Throughout this document, values are a machine-learned model's estimates of what the named functional would produce, not calculations or measurements. Some random noise has been added.

The value we adopt for the ML-estimated r2SCAN interfacial segregation energy (energy at the preferred interface site, taking the semiconductor interior as zero) of a single Ni interstitial at the junction of AuCu3 (relaxed from COD 9013496) and SiGe(100) (remark: an idealized interface) is -0.81 eV.
Turning to phosphorus replacing oxygen next to a molybdenum interstitial in sinoite (disilicon dinitride oxide), the ML-estimated HSE06 binding energy of the complex (neutral pair from neutral constituents, energy released on pairing) amounts to about 4.7 eV.
For the pairing energy for neutral defects (positive means attraction) of a nearest-neighbor Nb(Si)–S(i) pair in diamond cubic Si, ML-estimated HSE06 yields 2.8 eV.
Modelling an interstitial Mo atom at the boundary between SiGe(100) and a film of Gd (remark: an idealized interface) with ML-estimated r2SCAN, one finds that the segregation energy (dopant energy at the best interface site minus that inside the semiconductor) is -4.36 eV.
Question: For a single GaP2V defect in Ge, what is the vacancy-dopant cluster binding energy (amount by which the neutral cluster lies below all its isolated neutral parts) in ML-estimated HSE06? Answer: 3.5 eV.
The ML-estimated HSE06 functional places the binding energy (neutral pair from neutral constituents, > 0 is attractive) for the Cl-Na pair (Cl_i–Na_i) in zinc-blende ZnS at about 3.0 eV.
Turning to Ti$_{i}$–Sc$_{Ti}$ in tetragonal O$_3$SrTi, the ML-estimated HSE06 binding energy (positive if they attract) (between neutral defects) amounts to 3.15 eV.
The short answer is that the ML-estimated HSE06 association energy (energy cost of separating the pair) for neutral defects for the Au-Ru pair (Au$_\text{i}$–Ru$_\text{i}$) in zincblende SiGe (an ordered alloy) is 0.2 eV.
Question: For a vacancy decorated with one C on adjacent substitutional sites in Ge with the Zr interstitial attached, what is the sequential binding energy (energy with which the preformed neutral cluster holds one further neutral interstitial) in ML-estimated HSE06? Answer: 4.2 eV.
Within the ML-estimated r2SCAN approximation, the interfacial segregation energy for one F atom in an interstitial position at an interface site in the NiAl (CsCl type)/Si(110) stack (remark: an idealized interface) takes the value -1.0 eV.
